# Values estimated by a neural network for known or invented materials (not first-principles results)

[ML-r²SCAN] Ni4Ge3Mn (Pm): density ρ = 8.2 g/cm^3
[ML-r²SCAN] LiBF4 (Pnma): θD (from mean phonon frequency) = 860 K
[ML-r2SCAN+U+rVV10] WSeF4 (Pca21): mdh* = 8 m_0
[ML-r2SCAN+rVV10] Y3Sc2Te5 (Amm2): absorption cross section per particle volume (C_abs/V) for a small sphere immersed in water, 700 to 1350 nm = 12 μm²/μm³
[ML-r²SCAN] Sc3V3Sb2 (R32): logarithmic derivative of the magnetic moment with respect to volume = 1.7
[ML-r²SCAN] SrZnGeO4 (P4122): refractive index anisotropy (Δn) = 0.01
[ML-r²SCAN] BaAu7In2Si2 (C2/m): reflectance (λ = 650 nm) = 63 %
[ML-r²SCAN] NiSc2SeS3 (P1): magnetization = 0.00 T
[ML-r²SCAN] Dy3Tl3In4Te12S6 (P-1): speed of sound (transverse waves) = 1.5 km/s
[ML-r²SCAN] Zr5Co (Cm): magnon bandwidth = 179 meV
[ML-r2SCAN+rVV10 shifted to the HSE06 gap] C24H22Br6O6 (P-1): maximum theoretical PV efficiency for a 0.5-micrometer-thick absorber (direct absorption only) = 0 %
[ML-r²SCAN] Ni3Pt3Ir2 (C2/m): magnetization = 0.46 T